Hf2TiN (space group R-3m) by ML-HSE06 => predicted band gap 0.00 eV
K2Zn7Sn2As8 (space group P1) by ML-HSE06 => predicted band gap 0.65 eV